Q: What does ML-DFT (r2SCAN) give for Ru6Zn5Sn (Immm)?
A: The energy of the lowest plasmon mode is 18.2 eV.

Task: estimate the ML-DFT (r2SCAN) result for ZnAl6 (Cmcm).
Answer: energy of the lowest plasmon mode 15.3 eV

Task: estimate the ML-DFT (r2SCAN) result for CuAg2Pd6 (Immm).
Answer: energy of the lowest plasmon mode 9.7 eV

Q: What does ML-DFT (r2SCAN) give for Nd2Rh4AlGe3 (P-4m2)?
A: The energy of the lowest plasmon mode is 16.0 eV.